Provenance: each value below was estimated by a machine-learned model emulating the named method, and none was calculated or measured. Some random noise has been added.

Using surrogate DFT (r2SCAN), we find that the dopant segregation energy (best interface site relative to the semiconductor interior, negative if the interface is preferred) for one C atom in an interstitial position at the junction of Er and SiGe(100) (remark: an idealized interface) is -3.8 eV.
For the E_bind (isolated defects minus complex) for neutral pair from neutral constituents for Bi on Si's site next to Se on Ge's site in zinc-blende SiGe (F-43m, an ordered alloy), the surrogate hybrid DFT (HSE06) value is 1.1 eV.
Estimated relaxed work of separation (cost per unit area of detaching the film, with the impurity on the more favourable face) for a film of Sn(100) on HfGeO4(001) (scheelite structure) with N at 5.3 atoms per nm² at the interface (remark: this method failed a lab check: a work of adhesion's change between two substrates) (surrogate r²SCAN+rVV10): 0.4 J/m².
Within surrogate DFT (r2SCAN), the segregation energy per atom (most stable interface position minus a position inside the semiconductor) for As occupying one Si site at the interface of VGe2 on Si(100) (remark: an idealized interface) comes to -1.1 eV.
We consider the Bi_O-W_Al associate in θ-Al2O3, for which the surrogate hybrid DFT (HSE06) pairing energy (neutral defects, isolated defects minus complex) is about 0.66 eV.
Based on surrogate hybrid DFT (HSE06), the E_bind (neutral defects, positive if bound) for the complex formed by a substitutional indium atom and interstitial nickel in Si is estimated at 1.20 eV.
The short answer is that the surrogate r²SCAN+rVV10 film-substrate work of separation (including relaxation, with the impurity remaining on the surface where it is more stable) for the W(110)/NbC(110) (rock salt structure) boundary decorated with P at 3/4 monolayer coverage (remark: this method has passed no lab check, and failed one on pairs that react) is 2.30 J/m².
For the interfacial segregation energy for an interstitial Al atom at the junction of Pt2Sn3 and Si(100) (remark: an idealized interface), the surrogate DFT (r2SCAN) value is -2.5 eV.
The surrogate hybrid DFT (HSE06) functional places the complex binding energy for neutral pair from neutral constituents (positive = bound) for Pd on Ge's site next to interstitial Fe in diamond-cubic Ge (Fd-3m) at about 1.4 eV.
For a system consisting of vanadium on Ge's site next to interstitial Ru in zinc-blende SiGe (F-43m, an ordered alloy), the surrogate hybrid DFT (HSE06) complex binding energy for neutral defects (positive means attraction) is 1.24 eV.
Method: surrogate DFT (r2SCAN); property: interfacial work of separation; structure: Zr(0001) deposited over F at 3.4 atoms per nm² on TiSi(110) (FeB structure) (remark: not checked against measurements); value: about 2.4 J/m².
Using surrogate hybrid DFT (HSE06), we find that the binding energy (positive if they attract) (between neutral defects) for the zirconium-copper pair (Zr_{Si}–Cu_{i}) in zinc-blende SiGe (long-range-ordered alloy) is 1.72 eV.
